A fitted model's guesses (not simulated directly).

At the ML-r2SCAN+U+rVV10 level, Cr7O8(OH)4 (Cm, no. 8) shows an energy of the lowest non-ferromagnetic order relative to the ferromagnetic state of -12 meV per magnetic atom.